orthorhombic Bi$_2$OS$_2$ in Ibam, #72 was studied in ML-r2SCAN meta-GGA, where its r2SCAN band gap before spin-orbit correction equals 1.47 eV.

Within ML-r2SCAN meta-GGA, orthorhombic Sr$_4$Te$_3$O in Pmmm, #47 is found to have a r2SCAN band gap before spin-orbit correction of 2.07 eV.

monoclinic GaPr$_2$H$_4$N$_2$ in Cc, #9 was studied in ML-r2SCAN meta-GGA (remark: 4f levels left out), where its r2SCAN band gap before spin-orbit correction equals 0.88 eV.

Within ML-r2SCAN meta-GGA, tetragonal HLiSe in P4/nmm, #129 is found to have a r2SCAN band gap before spin-orbit correction of 3.44 eV.